Machine-learning estimates, not calculations

Crystal & System & Method & Result \\
\hline
cubic Y2O3 & N_O-C_i pair & surrogate HSE06 & charge-neutral pair binding energy 2.09 eV \\
Si-I & Cl_i-Na_i pair & estimated HSE06 & binding energy of the complex formed via Cl_i(0) + Na_i(+1) + e⁻ → Cl_i–Na_i(0) 0.6 eV \\